According to ML-r2SCAN+rVV10 with HSE06 band edges, the monolayer hafnium diselenide/nickel(110) interface (remark: this method failed a lab check) has a Schottky barrier to the conduction band of 0.27 eV.
At the ML-r2SCAN+rVV10 with HSE06 band edges level, the monolayer bismuth oxybromide/Ta₂Se interface (remark: this method failed a lab check) shows a Schottky barrier to the conduction band of -0.41 eV.
According to ML-r2SCAN+rVV10 with HSE06 band edges, the monolayer MoSi₂N₄/nickel disilicide (110) interface (remark: this method failed a lab check) has a Schottky barrier to the conduction band of 0.93 eV.
According to ML-r2SCAN+rVV10 with HSE06 band edges, the monolayer molybdenum diselenide/Ta₂Se interface (remark: this method failed a lab check) has a Schottky barrier to the conduction band of 0.29 eV.
According to ML-r2SCAN+rVV10 with HSE06 band edges, the monolayer tungsten disulfide/nickel(100) interface (remark: this method failed a lab check) has a Schottky barrier to the conduction band of 0.86 eV.
At the ML-r2SCAN+rVV10 with HSE06 band edges level, the monolayer phosphorene/cobalt disilicide (111) interface (remark: this method failed a lab check) shows a Schottky barrier to the conduction band of 0.56 eV.
At the ML-r2SCAN+rVV10 with HSE06 band edges level, the monolayer α-In₂Se₃ (tetrahedral indium down)/ruthenium(0001) interface (remark: this method failed a lab check) shows a Schottky barrier to the conduction band of 0.15 eV.
According to ML-r2SCAN+rVV10 with HSE06 band edges, the monolayer gallium telluride/titanium disulfide interface (remark: this method failed a lab check) has a Schottky barrier to the conduction band of 1.81 eV.
According to ML-r2SCAN+rVV10 with HSE06 band edges, the monolayer MoSi₂N₄/Ta₂Se interface (remark: this method failed a lab check) has a Schottky barrier to the conduction band of 0.29 eV.
According to ML-r2SCAN+rVV10 with HSE06 band edges, the monolayer WSi₂N₄/titanium disulfide interface (remark: this method failed a lab check) has a Schottky barrier to the conduction band of 2.38 eV.
At the ML-r2SCAN+rVV10 with HSE06 band edges level, the monolayer platinum ditelluride/Td-MoTe₂ interface (remark: this method failed a lab check) shows a Schottky barrier to the conduction band of 0.85 eV.
According to ML-r2SCAN+rVV10 with HSE06 band edges, the monolayer MoSSe (Se side down)/ruthenium aluminide (110) interface (remark: this method failed a lab check) has a Schottky barrier to the conduction band of 0.92 eV.